| crystal | symmetry | case | functional | remark | result |
|---|---|---|---|---|---|
| orthorhombic Cs2GaPb | Cmcm, orthorhombic | (310) slab | ML-DFT-r2SCAN | - | E_surf 0.2 J/m² |
| K2GaCu3W10Se23 | P2/m | - | ML-r2SCAN+rVV10 | - | bulk modulus B 40 GPa |
| SmAg2Zn3 | P6/mmm | (21-30) surface | ML-DFT-r2SCAN | - | E_surf 1.2 J/m² |
| triclinic strontium germanate | P-1, triclinic | point defect Li_Sr | ML-DFT-HSE06 | further charges may be stable | charge-state transition level (1−/0) referenced to the VBM 1.1 eV |
| orthorhombic BaTe3Y2 | Immm, orthorhombic | - | ML-r2SCAN+rVV10 | - | intraband plasma frequency 3.9 eV |
| Lu3Si5 on ZnS(110) | - | - | ML-DFT-r2SCAN | - | interfacial energy γ -0.5 J/m² |
| CoNiSi metallic glass (atomic ratio Co:Ni:Si = 38:38:24) | - | - | ML-DFT-r2SCAN | a learned potential made the glass | formation energy E_f -0.2 eV/atom |
| ScZrVNi3 | R3m | (0001) surface | ML-DFT-r2SCAN | - | work function φ 3.2 eV |
| Ta2Se in contact with ZnO(0001) | - | - | ML-DFT-r2SCAN | - | interfacial energy γ -1.5 J/m² |
| monoclinic Se3SnTe3Ti2Tl2 | P21/c, monoclinic | - | ML-r2SCAN+rVV10 | - | conduction-band effective mass 1.1 m0 |
| monoclinic Ag2HgSe4Sn | C2/m, monoclinic | (010) slab | ML-r2SCAN+rVV10 | - | E_surf 0.4 J/m² |
| rhombohedral Pt2Te3(0001)/hexagonal BaAgSb(0001) contact | - | - | ML-r2SCAN+rVV10 with HSE06 band edges | this method failed a lab check | Schottky barrier Φ_n 0.8 eV |
| orthorhombic NbVW | Imma, orthorhombic | - | ML-DFT-r2SCAN | - | estimated E_g 0.0 eV |
| La3YN4 | P2/c | - | ML-DFT-r2SCAN | - | total (electronic + ionic) dielectric constant 173 |
| rhombohedral BiSbTe3 | R3m, rhombohedral | point defect Ir_Sb | ML-r2SCAN+rVV10 with HSE06 band edges | further charges may be stable | charge-state transition level (1−/0) referenced to the VBM 0.3 eV |
| hexagonal Ba6Nd2O17Ti4 | P63/mmc, hexagonal | Ti–Ba exchange defect, charge: 0 | ML-DFT-r2SCAN | - | ΔE for site exchange of a nearby atom pair 4.1 eV |
| ZrZn2 in contact with GaN(0001) | - | - | ML-r2SCAN with HSE06 band edges | this method failed a lab check | Schottky barrier Φ_n 0.4 eV |
| orthorhombic Co3S2Te6 | Pba2, orthorhombic | - | ML-DFT-r2SCAN | - | heat of formation -0.2 eV/atom |
| face-centered cubic Pd(110)/trirutile MgSb2O6(001) contact, lattice match 2 | - | - | ML-r2SCAN+rVV10 with HSE06 band edges | this method failed a lab check | Schottky barrier Φ_n 1.2 eV |
| orthorhombic Mo3O8 | Cmmm, orthorhombic | - | ML-r2SCAN+rVV10 | - | heat of formation -2.0 eV/atom |
| triclinic GeK2Li2O4 | P-1, triclinic | - | ML-DFT-HSE06 | - | high-frequency relative permittivity 2.6 |
| InP/Al0.875Ga0.125Sb, pseudomorphic on InP(001) | - | - | ML-HSE06 + SOC | this method failed a lab check | ΔE_v (InP relative to Al0.875Ga0.125Sb) -1.0 eV |
| Ca(001)/HfSi2(101) (C49 type) | - | - | ML-r2SCAN+rVV10 | this method failed a lab check | ideal work of separation 2.0 J/m² |
| Ba0.5Pb0.5HfO3/Ba0.5Ca0.5Zr0.25Hf0.75O3, pseudomorphic on Ca0.5Pb0.5Zr0.5Hf0.5O3(001) | - | - | an ML model of a dielectric-dependent hybrid + SOC | this method failed a lab check | ΔE_v (Ba0.5Pb0.5HfO3 relative to Ba0.5Ca0.5Zr0.25Hf0.75O3) 1.0 eV |